Values estimated by a neural network for known or invented materials.

a-Mo56Hf28Ta16 (at.%) | ML-r2SCAN meta-GGA (remark: a learned potential made the glass) | formation energy: 0.16 eV/atom